Machine-learning estimates, not calculations

hexagonal ruthenium(0001) on hexagonal SrPd$_5$(0001) by ML-estimated r²SCAN+rVV10 -> ideal work of separation (W$_{sep}$) 4.27 J m-2